# A fitted model's guesses

With ML-DFT-r2SCAN, we obtain for NaTi<sub>2</sub>SiSe<sub>4</sub> (space group Immm, #71) (remark: without LO-TO splitting) a highest optical phonon frequency at Γ of 355 cm^-1.